# A fitted model's guesses for possibly hypothetical materials (not simulated directly)

* SrIn12O19 in P63/mmc, (10-13) facet, from the bulk band edges: ML-DFT (r2SCAN) electron affinity 4.49 eV
* Im-3m V(100) on Immm Rb2PtS2(001): ML-r2SCAN+rVV10 smallest cross-interface atomic separation 3.12 Å